Estimates, from a fitted model

Table. ML-estimated volume per atom [Å³].
Sr₃Ca₂V₃ClO₁₂: 15.1
Ca₄LaO(NdO₃)₃: 15.3
Ca₈Cu₅ (#14): 28
TiH₅N₅Cl₃: 13.3
Rb₂GdAs₂O₆F₃: 17.0
Rb₆Ag₃Ni₂V₇O₂₄: 16.0
SmHCl: 18.7
Sr₂H₄Pd: 14.8
TmO₂: 12.1
LaSiCoO₅: 11.9
BaCaZnAs₂: 27
NaLiSe: 20
KSrH3: 19.0
AsAuBiF₃: 18.0
Te4HgGa2 (I-4): 31
PtSiH8O4F6 (P21/c): 9.7
LiYMn₄: 16.4
Yb₂Ge₀.₇Sb₉.₃Ru₃ (#127): 23
RbSiNi₃: 17.7
PbO₃SeCl₇H₃: 21
Ca₃P₀.₁₆Bi₁.₈₄O₂.₇₆: 21
Tl2RbMoF6: 19.0
AgSrCoF₆ (#14): 14.3
CeC₈O₆Cl₄: 19.5